Calculated results with some random noise added

According to approximate HSE06, As on Si's site next to interstitial F in α-quartz SiO2 [P3221] (remark: the host may rearrange around As_Si–F_i(-2); F_i can rearrange into a lower defect) has a pairing energy (energy released on pairing) for (As_Si-Fᵢ)²⁻ from As_Si⁻ + Fᵢ⁻ of -0.26 eV.